Y₂ScAlO₆ (space group P2₁/c)
functional: ML-DFT (r2SCAN)
orientation-averaged linear expansion coefficient α(300 K): 7.4 ppm/°C

C8H9NO4S (space group P-1)
functional: ML-DFT (r2SCAN)
orientation-averaged linear expansion coefficient α(300 K): 21.9 ppm/°C

TiCo₂Pt (space group Fm-3m)
functional: ML-DFT (r2SCAN)
orientation-averaged linear expansion coefficient α(300 K): 10.1 ppm/°C

Ta₃Pd₄Al (space group P4/mmm)
functional: ML-r2SCAN, quasi-harmonic to first order
mean linear thermal expansion coefficient at room temperature from r2SCAN: 9.1 ppm/°C

Zr₂Mn₃Zn₃W₄ (space group P4/mmm)
functional: ML-r2SCAN, quasi-harmonic to first order
mean linear thermal expansion coefficient at room temperature from r2SCAN: 8.3 ppm/°C

YRhP (space group P-6m2)
functional: ML-DFT (r2SCAN)
orientation-averaged linear expansion coefficient α(300 K): 9.3 ppm/°C

Sc₃PbSi (space group I-42m)
functional: ML-r2SCAN, quasi-harmonic to first order
mean linear thermal expansion coefficient at room temperature from r2SCAN: 11.4 ppm/°C

gadolinium orthoaluminate (space group Pnma)
functional: ML-DFT (r2SCAN)
orientation-averaged linear expansion coefficient α(300 K): 6.8 ppm/°C

Hf₂₀Pb₃N₁₅ (space group Immm)
functional: ML-r2SCAN, quasi-harmonic to first order
mean linear thermal expansion coefficient at room temperature from r2SCAN: 7.0 ppm/°C

Y₂Mg₂MnZn (space group Pm)
functional: ML-DFT (r2SCAN)
orientation-averaged linear expansion coefficient α(300 K): 14.9 ppm/°C

AlSiO₃ (space group P-31m)
functional: ML-r2SCAN, quasi-harmonic to first order
mean linear thermal expansion coefficient at room temperature from r2SCAN: 3.4 ppm/°C

Th₃SbP₃ (space group P2₁3)
functional: ML-r2SCAN+rVV10, quasi-harmonic to first order
mean linear thermal expansion coefficient at room temperature from r2SCAN: 8.2 ppm/°C

calcium ferrite-type NaScTiO₄
functional: ML-r2SCAN, quasi-harmonic to first order
mean linear thermal expansion coefficient at room temperature from r2SCAN: 10.8 ppm/°C

RbCuTe₄ (space group P2₁2₁2₁)
functional: ML-r2SCAN+rVV10, quasi-harmonic to first order
mean linear thermal expansion coefficient at room temperature from r2SCAN: 23.8 ppm/°C

La3Mg2TaP3N11 (space group P2)
functional: ML-DFT (r2SCAN)
orientation-averaged linear expansion coefficient α(300 K): 6.5 ppm/°C

Nb₂Co₂AlBi (space group I-42d)
functional: ML-r2SCAN+rVV10, quasi-harmonic to first order
mean linear thermal expansion coefficient at room temperature from r2SCAN: 6.6 ppm/°C

CeB₂Zr₂ (space group P4/mbm)
functional: ML-r2SCAN, quasi-harmonic to first order
mean linear thermal expansion coefficient at room temperature from r2SCAN: 7.2 ppm/°C

MoGa₂ (space group Cmcm)
functional: ML-DFT (r2SCAN)
orientation-averaged linear expansion coefficient α(300 K): 9.5 ppm/°C

HoGaO₃ (space group Pnma)
functional: ML-DFT (r2SCAN)
orientation-averaged linear expansion coefficient α(300 K): 7.7 ppm/°C

LiMn₃Ag₂Se₂S₄ (space group P3)
functional: ML-DFT (r2SCAN)
orientation-averaged linear expansion coefficient α(300 K): 12.8 ppm/°C

Cu₃In (space group P6₃/mmc)
functional: ML-r2SCAN, quasi-harmonic to first order
mean linear thermal expansion coefficient at room temperature from r2SCAN: 18.4 ppm/°C

Sc₂SbTe (space group P-6m2)
functional: ML-r2SCAN, quasi-harmonic to first order
mean linear thermal expansion coefficient at room temperature from r2SCAN: 11.6 ppm/°C

gallium(III) phosphate (space group P2₁/c)
functional: ML-r2SCAN, quasi-harmonic to first order
mean linear thermal expansion coefficient at room temperature from r2SCAN: 6.7 ppm/°C

K₂EuWO₄(VO₄) (space group Ibca)
functional: ML-r2SCAN, quasi-harmonic to first order
mean linear thermal expansion coefficient at room temperature from r2SCAN: 11.1 ppm/°C